Output of a DFT surrogate (not simulated directly):

ML-r2SCAN+rVV10 shifted to the HSE06 gap run on Sb6 Se10 Sn1 [R-3m, rhombohedral] finished: photon energy at which the direct absorption coefficient reaches 1 μm⁻¹ = 0.67 eV
ML-r2SCAN shifted to the HSE06 gap run on lithium metavanadate [P2_13, cubic] finished: photon energy at which the direct absorption coefficient reaches 1 μm⁻¹ = 4.87 eV
ML-r2SCAN+rVV10 shifted to the HSE06 gap run on Pb3O(LuO3)F [Pbcm] finished: photon energy at which the direct absorption coefficient reaches 1 μm⁻¹ = 3.36 eV
ML-r2SCAN+U shifted to the HSE06 gap run on Ca1 Fe1 O8 P2 [P-1, triclinic] finished: photon energy at which the direct absorption coefficient reaches 1 μm⁻¹ = 1.59 eV
ML-r2SCAN+U shifted to the HSE06 gap run on Nb4OF8 [P-1] finished: photon energy at which the direct absorption coefficient reaches 1 μm⁻¹ = 1.45 eV
ML-r2SCAN+rVV10 shifted to the HSE06 gap run on NaAgAl2Br8 [R-3] finished: photon energy at which the direct absorption coefficient reaches 1 μm⁻¹ = 5.22 eV
ML-r2SCAN+rVV10 shifted to the HSE06 gap run on Ag2Ga2Se3S [C2] finished: photon energy at which the direct absorption coefficient reaches 1 μm⁻¹ = 1.79 eV
ML-r2SCAN+U+rVV10 shifted to the HSE06 gap run on F19 O5 Re6 [Cm, monoclinic] finished: photon energy at which the direct absorption coefficient reaches 1 μm⁻¹ = 1.23 eV